Output of a DFT surrogate:

thallium(0001) deposited on O-terminated PdCoO2(0001) by ML-r2SCAN+rVV10 (remark: this method failed a lab check) => work of separation 2.12 J/m2
magnesium aluminium oxide (space group Fd-3m), neutral oxygen vacancy defect (VO), O-rich conditions by ML-r2SCAN => defect formation enthalpy ΔHf 7.32 eV
AgV2S (space group R-3m) by ML-r2SCAN => shear modulus μ 46.2 GPa
FeNiAsO5 (space group C2/c) by ML-r2SCAN+U and HSE06 => high-frequency dielectric constant ε∞ 4.26
SnZnRb2O4 (space group Pca21), rubidium vacancy diffusion, ion charge: 3, path: the easiest by ML-HSE06 on a learned potential's paths => diffusion energy barrier 0.56 eV
Pr15Gd5Sc4 (space group R3m) by ML-r2SCAN (remark: 4f levels left out) => estimated VBM–CBM gap 0.00 eV
magnesium metasilicate orthopyroxene by ML-LDA => estimated VBM–CBM gap 4.92 eV
a-Ge–As–Te (16 at.% Ge, 15 at.% As and 69 at.% Te) by ML-r2SCAN (remark: a learned potential made the glass) => ε(0) 25.9
Mn3C4 (space group Immm) by ML-r2SCAN => average linear thermal expansion coefficient at 300 K 7.7 ppm/K
SnSrLi2Te4 (space group I-42m) by ML-r2SCAN+rVV10 => effective mass of holes 0.55 mₑ
ML lead iodide/indium(001) by ML-r2SCAN+rVV10 => rigid work of separation 0.24 J/m2
V2CdCs2O6Cl2 (100) (space group Cm), from the bulk band edges by ML-HSE06 => E_vac − E_VBM 7.36 eV
gadolinium metaborate (space group R3), substitutional magnesium impurity at the gadolinium site (MgGd) by ML-DD-RSH-CAM (remark: further charges may be stable) => (0/1-) charge transition level above the VBM 2.13 eV
hafnium nitride (100) on a praseodymium oxytelluride (103) substrate, lattice match 2 by ML-r2SCAN+rVV10 with HSE06 band edges (remark: this method failed a lab check; 4f levels left out) => electron Schottky barrier 0.25 eV
amorphous Sn83Si11Ga6 oxide by ML-r2SCAN+rVV10 (remark: a learned potential made the glass) => modulus of elasticity 118 GPa
Hf6As7 (space group P-6m2) by ML-r2SCAN => ΔEf -1.02 eV per atom
CeNi3-type Co3Y, neutral yttrium vacancy defect (VY), Y-rich conditions by ML-r2SCAN => defect formation enthalpy ΔHf 2.67 eV
GaZn6Li3 (021) (space group Cmmm) by ML-r2SCAN => surface energy σ 0.81 J/m2
tin diselenide (0001) on top of lutetium orthovanadate (110) by ML-r2SCAN+rVV10 (remark: this method failed a lab check) => work of separation 0.27 J/m2
ZrCuSiP (space group P4/nmm), (001) surface by ML-RPBE => Ead of C using RPBE 2.46 eV
barium orthoplumbate (001) on top of cubic tantalum nitride (100) by ML-r2SCAN+rVV10 (remark: this method failed a lab check) => work of separation 2.39 J/m2
amorphous Ge23Ga39Se38 by ML-r2SCAN with HSE06's shift (remark: a learned potential made the glass; this method failed a lab check) => estimated Tauc band gap 1.01 eV
Si0.25Ge0.75/Si0.3125Ge0.6875 on Ge0.9Sn0.1(001) by ML-HSE06 with spin–orbit coupling (remark: this method failed a lab check) => barrier height for electrons going from Si0.25Ge0.75 to Si0.3125Ge0.6875 -0.07 eV
SnBe4SrO7 (11-20) (space group P63mc), from the bulk band edges by ML-r2SCAN => E_vac − E_VBM 7.22 eV
Se solute in Ag at 850 K by ML-r2SCAN => Gibbs energy of GB segregation -0.30 eV
SrPt3 (111) (space group Pm-3m) by ML-r2SCAN => E_ads(S) from r2SCAN -2.32 eV
Cd2SrO3 (space group R-3m), migration of the cadmium interstitial, ion charge: 2, path: the easiest by ML-r2SCAN on a learned potential's paths => diffusion energy barrier 0.30 eV
IrAg2CuIn2Mg2 (space group F-43m) by ML-r2SCAN => estimated VBM–CBM gap 0.00 eV
BiCuRaO6 (space group Pmm2) by ML-r2SCAN+U (remark: without LO-TO splitting) => highest Γ-point phonon frequency 729 cm-1
Rh3NbTi2 (110) (space group P4/mmm) by an ML model of the study of adsorption in HSE06 (starting from r2SCAN's structures) => CO adsorption energy (HSE06) -2.43 eV
Zn7Ir4La3 (space group C2/m) by ML-r2SCAN => ΔEf -0.53 eV per atom
amorphous SiO2/HfO2 with a mixed-oxide dipole layer (75% Sc, 25% Y) by ML-r2SCAN (remark: a learned potential made the glass; this method failed a lab check; the HfO2 is largely crystalline) => threshold-voltage change (ΔVTH) -0.188 V